formula; space group; system; method; remark; result
tetragonal F23Li6Mg2NZn8; I4/mmm; -; ML-r2SCAN; -; ΔH_f -2.79 eV atom⁻¹
Pd(001) on La2O3(0001) (A-type sesquioxide structure); -; -; ML-r2SCAN+rVV10; this method failed a lab check; reversible work per unit area to separate the interface into two free surfaces 1.36 J/m2
triclinic AlAsIn2Se3; P1; -; ML-r2SCAN+rVV10; -; bulk modulus B 37.7 GPa
tetragonal AgAu4Zn3; I4/mmm; -; ML-r2SCAN; -; bulk resistivity at room temperature 7.8 uOhm cm
orthorhombic AcCa7N17Si7W; Pnma; V_{N}; ML-HSE06; further charges may be stable; E(0/-) - E_VBM 3.42 eV
amorphous aluminum boron oxynitride (B/(Al+B) = 0.29, N/(N+O) = 0.16); -; -; ML-r2SCAN with HSE06's shift; "a learned potential made the glass; this method failed a lab check"; predicted Tauc gap 5.57 eV
amorphous Zr73Al27 oxynitride with 40% N; -; -; ML-r2SCAN; a learned potential made the glass; static relative permittivity ε_r 23.6
Na2Ge2Se5; Pna21; (210) surface; ML-r2SCAN+rVV10; -; surface formation energy 0.36 J/m2
monoclinic CaGeO5Si; C2/c; Al_{Ge}; ML-HSE06; further charges may be stable; E(0/-) - E_VBM 1.00 eV
amorphous Hf55La25Zr20 oxide; -; -; ML-r2SCAN+rVV10; a learned potential made the glass; density 7.79 g/cm³
Rb2CeZr2S6; C2/m; -; ML-r2SCAN+rVV10; -; ΔH_f -1.93 eV atom⁻¹
Cr2O3(0001) [R-3c] on BaZnO2(01-12) [P3121]; -; -; ML-r2SCAN+rVV10 with HSE06 band edges; -; valence band offset ΔE_v (positive if lower in BaZnO2) -0.02 eV
orthorhombic FeVZr; Amm2; -; ML-r2SCAN; -; ħω_p 1.98 eV
orthorhombic ordered Ac2Al0.5Ga0.5FeO6; P212121; -; ML-r2SCAN; -; predicted electronic band gap 1.67 eV
Tl(0001)/Si2N2O(010) interface; -; -; ML-r2SCAN+rVV10 with HSE06 band edges; -; n-type Schottky barrier 4.14 eV
amorphous Ta26Pd22Te52; -; -; ML-r2SCAN+rVV10; a learned potential made the glass; density 8.55 g/cm³
tetragonal Cu2Si; P4/nmm; (001) facet; ML-RPBE; -; RPBE adsorption energy of H 0.08 eV
cubic Ir4Sb4TaZn3; P-43m; -; ML-r2SCAN; -; bulk modulus B 154 GPa
ZnO(000-1)/CoSn2 interface; -; -; ML-r2SCAN; -; areal energy density of the interface 0.75 J/m2
cubic InLu3O6; Ia-3; -; ML-HSE06, on the structure from r2SCAN+U; -; electronic dielectric constant 3.74
tetragonal FrGa2S3SbTe2; P-4m2; (001) facet, from the bulk band edges; ML-HSE06; -; ionization potential (IP) 3.06 eV
a-Ta0.68Zr0.22W0.1O2.44; -; -; ML-r2SCAN+rVV10; a learned potential made the glass; Young modulus 88 GPa
Cu(001)/B-terminated AlB2(0001) interface; -; -; ML-r2SCAN+rVV10; this method failed a lab check; reversible work per unit area to separate the interface into two free surfaces 3.43 J/m2
rhombohedral ordered LiI0.2Cl0.8; R-3m; (01-15) facet; ML-r2SCAN; -; ionization potential (IP) 5.63 eV
In0.8125Al0.1875As0.5625P0.4375/GaAs0.1875Sb0.8125 on InAs(001); -; -; ML-HSE06 with spin–orbit coupling; this method failed a lab check; valence band offset ΔE_v (positive if lower in GaAs0.1875Sb0.8125) -0.68 eV
amorphous Ti56S44 oxynitride with 7% N; -; -; ML-HSE06; a learned potential made the glass; predicted E_g (with band tails) 3.45 eV
amorphous Fe37N35B23P5; -; -; ML-r2SCAN; "a learned potential made the glass; the modulus is about 15% above a fully relaxed glass's"; Young modulus 148 GPa
monoclinic S3SiSn; P21/c; -; ML-r2SCAN; -; bulk modulus B 17.5 GPa
Pa3Nb2Tl5Br30; P-1; -; ML-r2SCAN+rVV10; without LO-TO splitting; highest Γ-point phonon frequency 262 cm-1
BiMoO4; Cmcm; -; ML-HSE06; -; predicted electronic band gap 0.08 eV
a-Sb0.64Te0.36; -; -; ML-r2SCAN with HSE06's shift; "a learned potential made the glass; this method failed a lab check"; predicted Tauc gap 0.32 eV
BL TaPtSe5; -; -; ML-r2SCAN+rVV10; this method failed a lab check; energy per unit area required to separate the layers 0.352 J/m2